These calculated values have been blurred a little, so none is exact.

The work of separation that approximate r2SCAN+rVV10 assigns to CoAl (110) in contact with baddeleyite-type HfO$_{2}$ (111) (remark: this method failed a lab check: a work of adhesion's change between two substrates) is about 1.21 J/m².
What does approximate r2SCAN+rVV10 give for the work of separation of Fm-3m LaTe(100) on P63/mmc Nb2GaC(0001)? about 1.90 J/m².
Based on approximate r2SCAN+rVV10, the work of separation for marcasite-type CuSe$_{2}$ (010)/tetragonal Hf$_{3}$Te$_{2}$ (001) is estimated at about 0.26 J/m².
The work of separation for cubic C (100)/ferroelectric orthorhombic HfO$_{2}$ (100), according to approximate r2SCAN+rVV10, is 3.51 J/m².
Within approximate r2SCAN+rVV10, the work of separation for body-centered tetragonal In (101)/hexagonal WN (0001) comes to 3.4 J/m².
Property: work of separation; system: Al (001) in contact with MoSi$_{2}$ (110); approximate r2SCAN+rVV10 value: about 3.18 J/m².
In approximate r2SCAN+rVV10, the work of separation associated with orthorhombic V$_{3}$B$_{4}$ (112)/monoclinic ZrO$_{2}$ (11$\bar{1}$) (remark: this method failed a lab check: work of separation) is about 1.5 J/m².
The approximate r2SCAN+rVV10 data give the work of separation for hexagonal GaN (11$\bar{2}$0)/orthorhombic TiP$_{2}$S$_{6}$ (100) as 0.5 J/m².
For the work of separation of Cr (110) in contact with β-silicon nitride-type Si$_{3}$N$_{4}$ (10$\bar{1}$0) (remark: this method failed its lab check), approximate r2SCAN+rVV10 yields about 3.2 J/m².
Entry for Pt (111) in contact with rock salt-type TaN (110) (remark: this method failed its lab check): approximate r2SCAN+rVV10 work of separation = about 4.2 J/m².
System: Cu (001) in contact with N-terminated Ta$_{2}$N (11$\bar{2}$1); functional: approximate r2SCAN+rVV10; work of separation: about 2.95 J/m².
Result for Li (110) in contact with Al-terminated Ti$_{2}$AlC (0001), approximate r2SCAN+rVV10 level, work of separation: 1.69 J/m².
For cubic CoSi (110)/cubic BP (110) (remark: this method failed a lab check: work of separation), we find the approximate r2SCAN+rVV10 work of separation to be 2.92 J/m².
The predicted work of separation for cubic MgAl$_{2}$O$_{4}$ (110)/tetragonal AlInAs$_{2}$ (112) [zincblende (110)], using approximate r2SCAN+rVV10, is about 1.8 J/m².
Within the approximate r2SCAN+rVV10 approximation, the work of separation for monoclinic CaTiSiO$_{5}$ (100)/orthorhombic BaPdS$_{2}$ (010) takes the value 0.67 J/m².
We report the approximate r2SCAN+rVV10 work of separation for L-Mg$_{2}$NF (001)/orthorhombic RuP$_{2}$ (101) as 1.37 J/m².
